{"formula": "ZrTa2S6", "sg": "C2/m", "xc": "ML-r²SCAN+rVV10", "max. plasma freq. [eV]": 4.55}
{"formula": "orthorhombic Hf7Pb6S26", "sg": "Fdd2", "case": "at 300 K", "xc": "ML-r²SCAN+rVV10", "κL at 100 nm grain size [W/m·K]": 0.57}